Estimates, from a fitted model

For each compound: ML-estimated heat of formation [eV/atom]; ML-estimated bulk modulus B [GPa]; ML-estimated Debye temperature [K]; ML-estimated melting point T_m [kelvin]; ML-estimated α_L [ppm/K]
Rb2NaNdCl6 [Fm-3m], -2.43, 19.7, 192, 1030, 31.9
Sr8Fe10B12O41, -2.55, 102, 454, 1460, 8.8
Ba$_{0.48}$Pb$_{0.52}$S, -1.43, 38.9, 186, 1440, 15.1
Fe$_7$O$_8$, -1.49, 171, 475, 1592, 12.0
antimony pentafluoride, -2.26, 14.2, 234, 374, 26.0
K$_3$ZnCl$_5$, -2.06, 16.4, 205, 784, 34.8
dinickel germanide, -0.31, 178, 339, 1310, 14.7
RbHgI$_2$Br, -0.98, 14.1, 105, 599, 33.5